Estimates for ideal, clean interfaces

At the ML-predicted r2SCAN+rVV10 level, P-3m1 MgBr2(0001) on P-3m1 ThCu2P2(0001) shows a work of separation of 0.5 J/m².
According to ML-predicted r2SCAN+rVV10, Pm-3n Nb3Pt(110) on Fm-3m LaSe(100) has a work of separation of 2.3 J/m².
According to ML-predicted r2SCAN+rVV10, Li-terminated LiAlO2(101) covered by Sc(0001) (remark: this method failed a lab check: a work of adhesion's change between two substrates) has a work of separation of 1.3 J/m².
At the ML-predicted r2SCAN+rVV10 level, a Nb2C(100) (Pnma)/Ca3SnO(100) (Pm-3m) stack (remark: this method failed a lab check: work of separation) shows a work of separation of 1.7 J/m².
At the ML-predicted r2SCAN+rVV10 level, a Co2FeSi(111) (Fm-3m)/Cu3Al(100) (Pmmn) stack shows a work of separation of 3.6 J/m².
According to ML-predicted r2SCAN+rVV10, Fm-3m Pb(100) on Pm-3m PrHg(110) has a work of separation of 1.3 J/m².
At the ML-predicted r2SCAN+rVV10 level, a NbBO4(100) (I41/amd)/HfSe2(0001) (P-3m1) stack shows a work of separation of 0.3 J/m².
According to ML-predicted r2SCAN+rVV10, Ti-terminated Ti2GaC(0001) covered by Sr(111) (remark: this method has passed no lab check, and failed one on pairs that react) has a work of separation of 1.9 J/m².
At the ML-predicted r2SCAN+rVV10 level, P63/mmc ZrNi3(0001) on C2/m Y2Si2O7(010) (remark: this method failed a lab check: work of separation) shows a work of separation of 1.4 J/m².
At the ML-predicted r2SCAN+rVV10 level, Ca-terminated CaTiO3(010) covered by AgMg(110) (remark: this method failed a lab check: a work of adhesion's change between two substrates) shows a work of separation of 1 J/m².
At the ML-predicted r2SCAN+rVV10 level, a Ta2AlC(0001) (P63/mmc)/Nb3Sn(100) (Pm-3n) stack shows a work of separation of 4.6 J/m².
At the ML-predicted r2SCAN+rVV10 level, a ZrN(100) (Fm-3m)/HfZrO4(001) (P-1) [baddeleyite (001)] stack (remark: this method failed a lab check: work of separation) shows a work of separation of 2.1 J/m².
According to ML-predicted r2SCAN+rVV10, an Ag(111) (Fm-3m)/HoHg(111) (Pm-3m) stack has a work of separation of 2 J/m².
At the ML-predicted r2SCAN+rVV10 level, a HfGe2(010) (Cmcm)/NbIr(100) (P4/mmm) stack shows a work of separation of 4.5 J/m².
At the ML-predicted r2SCAN+rVV10 level, a Zr5Si3(0001) (P63/mcm)/Na2HgO2(110) (I4/mmm) stack (remark: this method failed a lab check: work of separation) shows a work of separation of 3.2 J/m².
At the ML-predicted r2SCAN+rVV10 level, I-42m V3S(100) on I41/amd WB(001) shows a work of separation of 3.8 J/m².